Estimates for ideal, clean interfaces

* YB4 (100) [P4/mbm]/Ru2Si (001) [Pnma] interface: surrogate r²SCAN+rVV10 ideal work of separation 3.32 J/m2
* CrB4 (001) [Pnnm]/W2B (211) [I4/mcm] interface: surrogate r²SCAN+rVV10 ideal work of separation 5.1 J/m2